Machine-learning estimates, not calculations

| formula | theory | W_sep [J/m2] |
|---|---|---|
| film of Zr₂InN(101̄0) (P6₃/mmc) on NbP(103) (I4₁md) | ML-estimated r2SCAN+rVV10 | 2.4 |